These calculated values have been blurred a little, so none is exact

[approximate HSE06] monoclinic HfO2, Al replacing a Hf atom next to Nb in place of one Hf atom: binding energy (positive if they attract) (Al_Hf(-1) + Nb_Hf(+1) → Al_Hf–Nb_Hf(0)) = 0.89 eV
[approximate HSE06] θ-Al2O3 (C2/m), Hf on Al's site next to a vacancy of Al (remark: v_Al(-3) may not be converged): defect-pair binding energy for Hf_Al(+1) + v_Al(-3) → Hf_Al–v_Al(-2) = 1.43 eV